Learned estimates of DFT results for materials that may not exist (not calculations):

* tetragonal Ta2HfPt [No. 131]: ML-r2SCAN ΔHf -0.55 eV atom⁻¹